Rough figures, taken from calculations and perturbed at random

compound & space group & system & theory & remark & result \\
\hline
HfZrO4 & Pc & La on Hf's site next to Si on Hf's site, an ordered alloy & approximate DFT-HSE06 & La_Hf–Si_Hf(-1) can rearrange into a lower defect; some electrons of La_Hf–Si_Hf(-3) may be the host's own & transition level above valence band (-1/-3) 5.98 eV \\
m-HfO$_{2}$ & - & tungsten substitutional on hafnium paired with a carbon substitutional on oxygen & approximate DFT-HSE06 & C_O–W_Hf can rearrange into a lower defect & binding energy (positive if they attract) (C_O(-2) + W_Hf(-1) → C_O–W_Hf(-3)) -0.18 eV \\
monoclinic ZrO$_{2}$ & P2$_{1}$/c & strontium substitutional on zirconium paired with a carbon substitutional on oxygen & approximate DFT-HSE06 & - & transition level above valence band (-2/-4) 3.61 eV \\
bixbyite In$_{2}$O$_{3}$ & - & zirconium substitutional on indium paired with a magnesium substitutional on indium & approximate DFT-HSE06 & - & binding energy (positive if they attract) (between neutral defects) 2.54 eV \\
rutile SnO$_{2}$ & - & tantalum substitutional on tin paired with a nitrogen substitutional on oxygen & approximate DFT-HSE06 & N_O–Ta_Sn(+6) may not be converged; the host may rearrange around N_O–Ta_Sn(+6) & transition level above valence band (+6/+1) 0.14 eV \\
corundum (Al$_{2}$O$_{3}$) & - & yttrium substitutional on aluminum paired with a gallium substitutional on aluminum & approximate DFT-HSE06 & - & transition level above valence band (+1/0) 0.09 eV \\
wurtzite ZnO & P6$_{3}$mc & zinc vacancy paired with an oxygen vacancy & approximate DFT-HSE06 & - & binding energy (positive if they attract) (between neutral defects) 4.02 eV \\
wurtzite GaN & - & iron substitutional on gallium paired with a fluorine substitutional on nitrogen & approximate DFT-HSE06 & - & binding energy (positive if they attract) (F_N(+2) + Fe_Ga(-1) → F_N–Fe_Ga(+1)) 1.34 eV \\